* HfB2 on ZnTe(110): ML-r²SCAN interfacial energy γ 2.0 J/m²
* PdCu on diamond(001): ML-r²SCAN interfacial energy γ 4.2 J/m²
* YIn3 on AlAs(001): ML-r²SCAN interfacial energy γ 0.3 J/m²
* VIr3 on ZnO(000-1): ML-r²SCAN interfacial energy γ 1.7 J/m²
* BaSi on AlGaAs2(001): ML-r²SCAN interfacial energy γ -0.6 J/m²
* Nb3Sn on Ga2AsSb(110): ML-r²SCAN interfacial energy γ 0.6 J/m²
* Y3Ge5 on BP(001): ML-r²SCAN interfacial energy γ 0.5 J/m²
* Rh2P on CdTe(001): ML-r²SCAN interfacial energy γ 1.0 J/m²
* LaIr2 on In2AsP(110): ML-r²SCAN interfacial energy γ 0.1 J/m²
* Sc2Pt on BeTe(110): ML-r²SCAN interfacial energy γ -0.2 J/m²
* Ni2In3 on ZnTe(110): ML-r²SCAN interfacial energy γ 0.8 J/m²
* Ru2B3 on H-terminated diamond(111): ML-r²SCAN interfacial energy γ 1.2 J/m²
* TiGa3 on InAlAs2(001): ML-r²SCAN interfacial energy γ 0.9 J/m²
* La2Sn5 on c-BN(110): ML-r²SCAN interfacial energy γ 2.9 J/m²
* Ir on AlP(001): ML-r²SCAN interfacial energy γ 0.6 J/m²
* Tm on CdTe(110): ML-r²SCAN interfacial energy γ -1.9 J/m²
* Lu3Si5 on CdTe(001): ML-r²SCAN interfacial energy γ 0.1 J/m²
* LaSi on In2AsP(001): ML-r²SCAN interfacial energy γ -0.9 J/m²
* VSn2 on InAlP2(001): ML-r²SCAN interfacial energy γ 0.7 J/m²
* Er3Si5 on ZnO(10-10): ML-r²SCAN interfacial energy γ -3.6 J/m²
* YIr2 on ZnO(000-1): ML-r²SCAN interfacial energy γ -2.5 J/m²
* TiCu2Al on GaP(100): ML-r²SCAN interfacial energy γ 0.8 J/m²
* WB2 on Ge(100): ML-r²SCAN interfacial energy γ 1.8 J/m²
* HfMo2 on AlGaN2(10-10): ML-r²SCAN interfacial energy γ 0.5 J/m²
* ScIr on N-terminated diamond(111): ML-r²SCAN interfacial energy γ 4.0 J/m²
* BaGe on Ge(111): ML-r²SCAN interfacial energy γ 0.3 J/m²
* MoIr on BP(001): ML-r²SCAN interfacial energy γ 1.6 J/m²
* YB12 on Cd2SeTe(001): ML-r²SCAN interfacial energy γ 1.5 J/m²
* Ni2Si on N-terminated diamond(111): ML-r²SCAN interfacial energy γ 5.1 J/m²
* NiP on Cd2SeTe(001): ML-r²SCAN interfacial energy γ 1.1 J/m²
* YPt3 on 4H-SiC(000-1): ML-r²SCAN interfacial energy γ 0.9 J/m²
* PtAl2 on Si(100): ML-r²SCAN interfacial energy γ 1.0 J/m²